# Values estimated by a neural network for real and hypothetical materials (not calculations)

compound & space group & case & functional & specific surface energy [J/m^2] \\
\hline
SnBi2Te6Pt2Rh & Cm & (310) surface & ML-r2SCAN+rVV10 & 0.62 \\
ZnIr₂Te₄(111) slab & Fd-3m, cubic & - & ML-r2SCAN+rVV10 & 0.92 \\
BaCH₂(10-10) slab & R3c, rhombohedral & - & ML-r²SCAN & 0.37 \\
Tb₂Ge₂O₇(110) slab & C2/m, monoclinic & - & ML-r²SCAN & 1.05 \\